Estimates for ideal, clean interfaces

Within surrogate r²SCAN+rVV10, Sn(100) on Cu3NbSe4(110) (remark: this method failed a lab check: work of separation) is found to have a work of separation W_sep of 0.72 J/m².
the Pt(111)–CoSi(001) interface was studied in surrogate r²SCAN+rVV10 (remark: this method has passed no lab check, and failed one on pairs that react), where its work of separation W_sep equals 3.82 J/m².
Co2MnGe(110) on SrHg(110) was studied in surrogate r²SCAN+rVV10, where its work of separation W_sep equals 2.27 J/m².
the Al3Sc(111)–CdF2(111) interface was studied in surrogate r²SCAN+rVV10 (remark: this method failed a lab check: a work of adhesion's change between two substrates), where its work of separation W_sep equals 1.34 J/m².
KCl(100) on MgTe(10-10) was studied in surrogate r²SCAN+rVV10, where its work of separation W_sep equals 0.35 J/m².
Within surrogate r²SCAN+rVV10, Pt(111) on CuAu3(110) is found to have a work of separation W_sep of 3.05 J/m².
KLaO2(10-14) on Sr2TiO4(001) was studied in surrogate r²SCAN+rVV10, where its work of separation W_sep equals 1.51 J/m².
Within surrogate r²SCAN+rVV10, Pt2Si3(0001) on BiTi8O7(010) is found to have a work of separation W_sep of 1.82 J/m².
Within surrogate r²SCAN+rVV10, the Al(111)–HfC(001) interface (remark: this method has passed no lab check, and failed one on pairs that react) is found to have a work of separation W_sep of 2.33 J/m².
PtTe2(0001) on Cu2O(111) was studied in surrogate r²SCAN+rVV10 (remark: this method failed a lab check: work of separation), where its work of separation W_sep equals 0.89 J/m².
Within surrogate r²SCAN+rVV10, P63/mmc PtSn(10-11) on Pnma HfSi(001) is found to have a work of separation W_sep of 3.06 J/m².
AuSn(10-11) on Nb3Sn(111) was studied in surrogate r²SCAN+rVV10, where its work of separation W_sep equals 2.94 J/m².